Machine-learning estimates for known or invented materials (not simulated directly):

Calculations on trigonal GaGePS (space group No. 156) with ML-r2SCAN+rVV10 and r2SCAN yield an effective LO phonon energy ħω_LO of 40.6 meV.
With ML-DFT-r2SCAN, we obtain for monoclinic La4DyLu3O12 (space group No. 15) an effective LO phonon energy ħω_LO of 61.1 meV.
Calculations on BaMg3HgAs10 (space group Amm2) with ML-r2SCAN+rVV10 and r2SCAN yield an effective LO phonon energy ħω_LO of 16.7 meV.
Calculations on hexagonal Ca3Ta6Si4O26 (space group No. 189) with ML-DFT-r2SCAN yield an effective LO phonon energy ħω_LO of 67.2 meV.
Calculations on tetragonal Cu2ZnF8 (space group No. 124) with ML-DFT-r2SCAN yield an effective LO phonon energy ħω_LO of 41.0 meV.
With ML-DFT-r2SCAN, we obtain for tetragonal gallium fluoride (space group No. 129) an effective LO phonon energy ħω_LO of 54.0 meV.
With ML-r2SCAN+rVV10 and r2SCAN, we obtain for tetragonal Ag2MgGeTe4 (space group No. 121) an effective LO phonon energy ħω_LO of 23.8 meV.
With ML-DFT-r2SCAN, we obtain for monoclinic zinc orthotellurate (space group No. 14) an effective LO phonon energy ħω_LO of 55.0 meV.
Calculations on monoclinic AcTaO4 (space group No. 13) with ML-DFT-r2SCAN yield an effective LO phonon energy ħω_LO of 62.6 meV.
With ML-DFT-r2SCAN, we obtain for Y2MgS4 (space group Fd-3m) an effective LO phonon energy ħω_LO of 41.8 meV.
Calculations on monoclinic La3Lu3Cu2WO15 (space group No. 11) with ML-DFT-r2SCAN yield an effective LO phonon energy ħω_LO of 53.8 meV.
Calculations on rhombohedral Fr3Ba3Sr2As2F19 (space group No. 161) with ML-DFT-r2SCAN yield an effective LO phonon energy ħω_LO of 32.5 meV.
Calculations on Bi2Te3O12 (space group P21/c) with ML-DFT-r2SCAN yield an effective LO phonon energy ħω_LO of 53.4 meV.
With ML-r2SCAN+rVV10 and r2SCAN, we obtain for ZrTiS4 (space group C2/m) an effective LO phonon energy ħω_LO of 34.2 meV.
Calculations on trigonal K2CeP2 (space group No. 164) with ML-DFT-r2SCAN yield an effective LO phonon energy ħω_LO of 29.1 meV.
With ML-DFT-r2SCAN, we obtain for orthorhombic ZnAlON (space group No. 29) an effective LO phonon energy ħω_LO of 77.3 meV.
With ML-r2SCAN+rVV10 and r2SCAN, we obtain for tetragonal InAgBiSbS5 (space group No. 128) an effective LO phonon energy ħω_LO of 24.9 meV.
Calculations on tetragonal Na4NpSe5 (space group No. 87) with ML-DFT-r2SCAN yield an effective LO phonon energy ħω_LO of 22.6 meV.
Calculations on monoclinic Bi3O4F (space group No. 15) with ML-DFT-r2SCAN yield an effective LO phonon energy ħω_LO of 43.7 meV.
With ML-DFT-r2SCAN, we obtain for cubic LiZn4Sb3O12 (space group No. 229) an effective LO phonon energy ħω_LO of 61.4 meV.
With ML-r2SCAN+rVV10 and r2SCAN, we obtain for rhombohedral CdScPTe (space group No. 160) an effective LO phonon energy ħω_LO of 32.8 meV.
Calculations on orthorhombic MgReN3 (space group No. 67) with ML-DFT-r2SCAN yield an effective LO phonon energy ħω_LO of 64.8 meV.
Calculations on trigonal Ba2SrThAg2P4 (space group No. 164) with ML-DFT-r2SCAN yield an effective LO phonon energy ħω_LO of 28.2 meV.
Calculations on cubic cesium hexafluorogermanate (space group No. 225) with ML-DFT-r2SCAN yield an effective LO phonon energy ħω_LO of 23.3 meV.
Calculations on Ba2PI (space group R-3m) with ML-r2SCAN+rVV10 and r2SCAN yield an effective LO phonon energy ħω_LO of 22.8 meV.
Calculations on hexagonal K3OI (space group No. 194) with ML-r2SCAN+rVV10 and r2SCAN yield an effective LO phonon energy ħω_LO of 25.4 meV.
With ML-DFT-r2SCAN, we obtain for Lu2O2Se (space group I-43m) an effective LO phonon energy ħω_LO of 45.1 meV.
Calculations on LiCsTiO3 (space group C2/c) with ML-DFT-r2SCAN yield an effective LO phonon energy ħω_LO of 54.8 meV.
Calculations on Ca2Gd2O5 (space group Ima2) with ML-DFT-r2SCAN yield an effective LO phonon energy ħω_LO of 60.3 meV.
With ML-DFT-r2SCAN, we obtain for Tb4N2S3 (space group C2/m) an effective LO phonon energy ħω_LO of 47.6 meV.
With ML-r2SCAN+rVV10 and r2SCAN, we obtain for triclinic C10O24CdCl2P4Te2 (space group No. 2) an effective LO phonon energy ħω_LO of 57.9 meV.
With ML-DFT-r2SCAN, we obtain for tetragonal Hf2ZrPt4Sb4 (space group No. 121) an effective LO phonon energy ħω_LO of 22.1 meV.